Approximate values from a learned model for known or invented materials (not first-principles results).

[ML-r2SCAN and HSE06] monoclinic BaNbAs2O8 (space group C2/m): static k value = 14.3
[ML-r2SCAN with HSE06 band edges] rhombohedral silicon carbide (space group R3m), vanadium substitutional on C, under the most favorable growth conditions for the defect (remark: further charges may be stable): defect formation energy at mid-gap = 4.91 eV
[ML-HSE06] rhombohedral LaTlSe2 (space group R-3m): enthalpy of formation = -1.62 eV/atom
[ML-r2SCAN] orthorhombic Os8HfSi4 (space group Immm): estimated VBM–CBM gap = 0.00 eV
[ML-r2SCAN with HSE06 band edges] cubic GaB31N32 (space group P-43m), N-on-B antisite defect (N_B), under the most favorable growth conditions for the defect (remark: further charges may be stable): defect formation energy at mid-gap = 7.74 eV
[ML-r2SCAN] Pt(In) alloy at 550 K: grain boundary segregation free energy = -0.18 eV
[ML-r2SCAN+rVV10 with HSE06 band edges] ZnGeN2(010) (Pna21) grown on AlAsO4(01-12) (P3121): valence band step from AlAsO4 to ZnGeN2 = 2.18 eV
[ML-r2SCAN] triclinic Al5O3P3 (space group P-1): estimated VBM–CBM gap = 1.75 eV
[ML-r2SCAN+rVV10] amorphous silicon yttrium zinc tungsten oxide (Si0.41Y0.27Zn0.23W0.09O1.725) (remark: a learned potential made the glass): E_form = -2.90 eV/atom
[ML-HSE06] triclinic potassium manganese phosphate(001) surface (space group P-1), from the bulk band edges: ionization energy = 5.42 eV
[ML-PBEsol] full-Heusler VCo2Si: electrical resistivity at 300 K = 69 μΩ·cm
[ML-r2SCAN+U] monoclinic InNiSr3O6 (space group C2/c): enthalpy of formation = -2.41 eV/atom
[ML-HSE06] monoclinic Al2Sr3As4 (space group C2/c), As monovacancy (V_As) (remark: further charges may be stable): donor level (+1/0) above E_v = 1.14 eV
[ML-r2SCAN] orthorhombic Al2CuP3Pd6Au12 (space group Pmma): Drude plasma frequency = 3.95 eV
[ML-HSE06] BaIn2Se4 (space group Fddd), La on Ba's site (remark: further charges may be stable): donor level (+1/0) above E_v = 2.58 eV
[an ML model of the study of adsorption in HSE06 (starting from r2SCAN+rVV10's structures)] CeGaZn (space group Pnma), (112) surface: HSE06 adsorption energy of H = -0.68 eV